ML-r2SCAN with hybrid band edges predicts that a-Y₀.₇Sc₀.₃O₁.₁₅/4H-SiC (remark: a learned potential made the glass; this method failed a lab check) has an electron barrier height of -0.09 eV.